Machine-learning estimates, not calculations

Q: What does surrogate r²SCAN+rVV10 give for Fm-3m HfO2(110) on F-43m BeS(110)?
A: The work per unit area to separate the interface into two free surfaces is 2.28 J/m^2.

Q: What does surrogate r²SCAN+rVV10 give for Pnma PtSi(101) on Cmc21 Cs2Se3(110) (remark: this method failed a lab check: work of separation)?
A: The work per unit area to separate the interface into two free surfaces is 0.92 J/m^2.

Task: estimate the surrogate r²SCAN+rVV10 result for tetragonal CdAs2(110) grown on trigonal GeO2(10-10).
Answer: work per unit area to separate the interface into two free surfaces 1.1 J/m^2

Q: What does surrogate r²SCAN+rVV10 give for TaN(10-10) [P-6m2] grown on orthorhombic Ni2Ge(100)?
A: The work per unit area to separate the interface into two free surfaces is 1.63 J/m^2.

Task: estimate the surrogate r²SCAN+rVV10 result for bcc Ta(110) grown on cubic SrTiO3(100) (remark: this method failed a lab check: work of separation).
Answer: work per unit area to separate the interface into two free surfaces 2.93 J/m^2

Task: estimate the surrogate r²SCAN+rVV10 result for C15 ZrW2(100) grown on tetragonal Ta2Se(001).
Answer: work per unit area to separate the interface into two free surfaces 1.91 J/m^2

Task: estimate the surrogate r²SCAN+rVV10 result for the Sc(0001)/Mo2C(101) interface (remark: this method has passed no lab check, and failed one on pairs that react).
Answer: reversible work per unit area to separate the interface into two free surfaces 4.28 J/m^2

Task: estimate the surrogate r²SCAN+rVV10 result for the Na(110)/PdSi(011) interface (remark: this method has passed no lab check, and failed one on pairs that react).
Answer: reversible work per unit area to separate the interface into two free surfaces 1.57 J/m^2

Task: estimate the surrogate r²SCAN+rVV10 result for Fm-3m HoTe(100) on Pm-3m BaZrO3(110) (remark: this method failed a lab check: work of separation).
Answer: work per unit area to separate the interface into two free surfaces 1 J/m^2

Q: What does surrogate r²SCAN+rVV10 give for the Ce(111)/Nb2C(0001) interface (remark: this method has passed no lab check, and failed one on pairs that react)?
A: The reversible work per unit area to separate the interface into two free surfaces is 3.35 J/m^2.

Q: What does surrogate r²SCAN+rVV10 give for I41md TaP(103) on Fm-3m Ir2P(111)?
A: The work per unit area to separate the interface into two free surfaces is 3.25 J/m^2.

Q: What does surrogate r²SCAN+rVV10 give for orthorhombic ZrSi(111) grown on trigonal MgCl2(0001) (remark: this method failed a lab check: work of separation)?
A: The work per unit area to separate the interface into two free surfaces is 0.27 J/m^2.

Q: What does surrogate r²SCAN+rVV10 give for monoclinic AlNbO4(110) grown on monoclinic Cu2SiS3(010)?
A: The work per unit area to separate the interface into two free surfaces is 1.15 J/m^2.

Q: What does surrogate r²SCAN+rVV10 give for cubic TiW(100) [bcc (100)] grown on tetragonal Mo5Si3(110)?
A: The work per unit area to separate the interface into two free surfaces is 4.37 J/m^2.

Q: What does surrogate r²SCAN+rVV10 give for P63/mmc TaS2(0001) on Pnma PdSi(101)?
A: The work per unit area to separate the interface into two free surfaces is 1.17 J/m^2.

Q: What does surrogate r²SCAN+rVV10 give for tetragonal TaAs(101) grown on cubic V3Sb(111)?
A: The work per unit area to separate the interface into two free surfaces is 3.78 J/m^2.